Formula & Symmetry & System & Functional & Specific surface energy [J m⁻²] \\
\hline
(211)-oriented tetragonal CaBeSn$_{2}$P$_{4}$ surface & I-4, #82 & - & ML-r2SCAN+rVV10 & 0.73 \\
(110)-oriented tetragonal LaIrZnGe$_{2}$ surface & I-4m2, #119 & - & ML-r²SCAN & 1.07 \\
(150)-oriented orthorhombic Ca$_{2}$Cu$_{2}$Ga surface & Immm, #71 & - & ML-r²SCAN & 0.87 \\
LaLiSbSe3 & P21/m & (001) surface & ML-r²SCAN & 0.27 \\